Li2Mo2O5F4 [P-3]
functional: ML-r2SCAN+rVV10
modulus of rigidity: 24.6 GPa

Mg3Cu4P4 [Immm]
functional: ML-r2SCAN
modulus of rigidity: 46.2 GPa